Surrogate-model predictions

surrogate HSE06 hybrid DFT run on diamond (C), complex formed by a substitutional oxygen dopant and a substitutional bismuth dopant finished: binding energy E_b for Bi_C[+] + O_C[0] ⇌ (Bi_C–O_C)[+] (> 0 is attractive) = 4.03 eV
ML-HSE06 hybrid DFT run on monoclinic HfO₂ [P2₁/c], complex formed by the hydrogen interstitial and an arsenic dopant on an oxygen site finished: binding energy E_b for As_O[+] + Hᵢ[+] ⇌ (As_O–Hᵢ)[2+] (> 0 is attractive) = 0.54 eV
ML-estimated HSE06 hybrid DFT run on tetragonal SnO, complex formed by a silicon dopant on a tin site and a scandium dopant on a tin site finished: binding energy E_b for Fermi energy at the conduction band edge (> 0 is attractive) = 0.11 eV
ML-predicted HSE06 hybrid DFT run on 4H-SiC, complex formed by the nickel interstitial and a scandium dopant on a silicon site finished: binding energy E_b for Sc_Si[-] + Niᵢ[0] ⇌ (Sc_Si–Niᵢ)[-] (> 0 is attractive) = 0.49 eV
estimated HSE06 hybrid DFT run on cubic BAs [F-43m], N on As's site next to Si on B's site finished: binding energy E_b for N_As[-] + Si_B[+] + e⁻ ⇌ (N_As–Si_B)[-] (> 0 is attractive) = 1.51 eV
ML-estimated HSE06 hybrid DFT run on tungstenite (WS₂) [P6₃/mmc], complex formed by an oxygen dopant on a sulfur site and a sodium dopant on a tungsten site finished: binding energy E_b for Na_W[-] + O_S[0] ⇌ (Na_W–O_S)[-] (> 0 is attractive) = 1.09 eV
ML-estimated HSE06 hybrid DFT run on diamond cubic Si [Fd3̄m], complex formed by a native silicon interstitial and the chromium interstitial finished: binding energy E_b for Crᵢ[+] + Siᵢ[0] ⇌ (Crᵢ–Siᵢ)[+] (> 0 is attractive) = 1.56 eV
estimated HSE06 hybrid DFT run on h-BN [P63/mmc], As on B's site next to C on B's site finished: binding energy E_b for As_B[0] + C_B[-] ⇌ (As_B–C_B)[-] (> 0 is attractive) = 1.25 eV